All values below are estimates from a machine-learned model of what the named method would give, not calculations or measurements. Some random noise has been added.

The ML-estimated HSE06 result for the binding energy (positive if they attract) (between neutral defects) of Co on Ge's site next to interstitial Ru in diamond-cubic Ge (Fd-3m) is 1.46 eV.
For the interfacial dopant segregation energy for a single hafnium interstitial at the Hf3Ge2/Si(001) interface (remark: an idealized interface), the ML-estimated r2SCAN value is -2.73 eV.
Q: What is the ML-estimated r2SCAN+rVV10 work of separation for the K(110)/TaN(110) (rock salt structure) junction incorporating 6.5 atoms/nm² of chromium (remark: this method has passed no lab check, and failed one on pairs that react)? A: 1.05 J m-2.
The pair binding energy (positive = bound) for neutral defects for a Hf_i-Pd_i pair in diamond cubic silicon (Fd-3m), according to ML-estimated HSE06, is about 1.57 eV.
Here the interface segregation energy (lowest-energy interface site minus semiconductor bulk site) for palladium at an interstitial site at an interface site in the amorphous SiO2/SiGe3(001) stack (remark: an idealized interface; a learned potential made the glass) is given by ML-estimated r2SCAN as about -1.08 eV.
ML-estimated HSE06 | substitutional Ti paired with C at an interstitial site in Ge | complex binding energy (neutral pair from neutral constituents, isolated defects minus complex) | 2.51 eV
For reference, the ML-estimated HSE06 binding energy (positive if they attract) (between neutral defects) for Bi_Ge–N_Ge in germanium is 1.4 eV.
Turning to interstitial gold at the interface between IrGe and Si(111) (remark: an idealized interface), the ML-estimated r2SCAN dopant segregation energy (positive if the dopant prefers the semiconductor interior to every interface site) amounts to about -2.18 eV.
We report the ML-estimated HSE06 capture energy (drop in energy on adding one neutral interstitial to the neutral cluster) for the O_i defect bound to a dopant-vacancy complex of composition GeV in diamond cubic Si (Fd$\bar{3}$m, cubic) as about 2.9 eV.
Density functional theory with ML-estimated r2SCAN puts the work of separation after relaxation for the Ga(010)/AlF3(10-10) (rhombohedral trifluoride type) interface with nitrogen impurities at 5.0e14 cm⁻² (remark: not checked against measurements) at 0.2 J m-2.
As for manganese at an interstitial site at the interface of YGe on Si(111) (remark: an idealized interface), the segregation energy with ML-estimated r2SCAN comes out at -1.35 eV.
Note on a single silver interstitial held at the vacancy-dopant cluster Sn3V in silicon: neutral-interstitial binding energy with ML-estimated HSE06 is 2.5 eV.
The relaxed interfacial work of separation obtained with ML-estimated r2SCAN+rVV10 for Cu(001) in contact with HfO2(110) (polar orthorhombic hafnia structure) across an interface containing 4.1e14 atoms/cm² of phosphorus (remark: this method failed a lab check: a work of adhesion's change between two substrates) is 0.9 J m-2.
The ML-estimated r2SCAN number for the separation energy per unit area (after relaxation, impurity kept on the side that minimizes the energy) of LaAlO3(10-14) (rhombohedral perovskite type) covered first with aluminum at a dose of 9.9e14 cm^-2 and then with W(110) (remark: not checked against measurements) is 1.3 J m-2.
Q: What is the ML-estimated HSE06 complex binding energy for neutral defects (energy cost of separating the pair) for Nb_i–Sn_Ge in α-quartz GeO2 (No. 152)? A: about 1.4 eV.
